Surrogate-model predictions

Compound & Functional & Remark & Interfacial work of separation [J m-2] \\
\hline
Ta2Ni(101) [I4/mcm] on a RbDyS2(10-14) [R-3m] substrate & ML-r²SCAN+rVV10 & this method failed a lab check: work of separation & 1.9 \\
I4/mmm Hf3Te2(001) on P2/c YTaO4(001) & ML-r²SCAN+rVV10 & this method failed a lab check: work of separation & 0.5 \\
Ru7B3(0001) [P63mc] on an YSi(010) [Cmcm] substrate & ML-r²SCAN+rVV10 & - & 3.4 \\
P-421c Pd4Se(001) on P21/m ZrS3(001) & ML-r²SCAN+rVV10 & this method failed a lab check: work of separation & 1.2 \\